Surrogate-model predictions (not simulated directly):

## HfZr2GeN2 (space group R-3m), (10-14) surface
ML-RPBE results
E_ads(Cl) from RPBE: -2.10 eV

## Cu(111)/TiO2(001) (brookite type) interface
ML-r2SCAN+rVV10 with HSE06 band edges results
Φ_Bn: 0.55 eV

## R3m BaTiO3(11-20) on C2/c Li3TaO4(001)
ML-r2SCAN+rVV10 results
remark: this method failed a lab check
ideal work of separation: 1.18 J/m^2

## V2Nb2Si2O11 (space group P222_1)
ML-r2SCAN+U results
remark: without LO-TO splitting
highest phonon wavenumber at q = 0 (without LO–TO splitting): 1000 cm⁻¹

## TaN(10-10) [P-6m2]/Ar(110)
ML-r2SCAN+rVV10 with HSE06 band edges results
remark: this method failed a lab check
Φ_Bn: 4.74 eV

## Zn2BeTe2Se (space group Cmc21)
ML-r2SCAN+rVV10 results
CBM effective mass: 0.31 m₀

## As2S3 (space group P2_1/c), substitutional fluorine on the sulfur site (F_S), Δμ at the growth limit of lowest defect ΔH_f
ML-r2SCAN+rVV10 with HSE06 band edges results
remark: further charges may be stable
defect formation enthalpy with the Fermi energy at midgap: 1.14 eV

## ordered In0.875Al0.125Sb (space group F-43m), hydrogen at an interstitial site (H_i)
an ML model of the study of a defect (r2SCAN+rVV10, against HSE06's band edges) results
remark: further charges may be stable
defect formation energy at mid-gap under the most favorable growth conditions: 1.79 eV

## Sr2S3 (space group C2/c)
ML-r2SCAN results
r2SCAN high-frequency relative permittivity: 4.66

## amorphous La0.9P0.1O1.6 on monolayer MoTe2
ML-r2SCAN with hybrid band edges results
remark: a learned potential made the glass; this method failed a lab check
CBO (La0.9P0.1O1.6 − MoTe2): 3.28 eV

## amorphous Se76Sb18Ge6
ML-r2SCAN+rVV10 results
remark: a learned potential made the glass
formation energy: -0.07 eV atom⁻¹

## amorphous Si0.51Li0.43Al0.06O0.69N0.42
ML-r2SCAN with HSE06's shift results
remark: a learned potential made the glass; this method failed a lab check
predicted Tauc gap: 5.40 eV